Approximate values from a learned model for real and hypothetical materials (not calculations)

[ML-r²SCAN] Eu₃Sn₃Ge₅Pb₃Au (001) (space group Cmmm, orthorhombic): adsorption energy of COOH calculated with the r²SCAN functional = -0.7 eV
[ML-RPBE] Ca₄Cu₃Ga (001) (space group Amm2, orthorhombic): RPBE ΔE_ads(*H) = -0.4 eV
[ML-r²SCAN] Na₂YLuSi₈ (011) (space group I4̄m2, tetragonal): energy of sulfur adsorption with the regularized-restored SCAN (r²SCAN) functional = -1.9 eV
[ML-RPBE] ScMo₃ (015) (space group Immm, orthorhombic): RPBE ΔE_ads(*O) = -2.5 eV
[ML-r²SCAN] NbPt₂ (100) (space group Fd3̄m, cubic): adsorption energy of OH calculated with the r²SCAN functional = -1.4 eV
[ML-BEEF-vdW, on RPBE's structures] ordered Nb₀.₂₅Ta₀.₇₅P (211) (space group Amm2, orthorhombic): H adsorption energy (BEEF-vdW) = -0.9 eV
[ML-RPBE] Ir₂ZnSn₂ (100) (space group Immm, orthorhombic): RPBE ΔE_ads(*N) = 0.8 eV
[ML-RPBE] Hf₂Ta₂Ni₉Pd₄W (116) (space group I4̄m2, tetragonal): RPBE ΔE_ads(*N) = -1.1 eV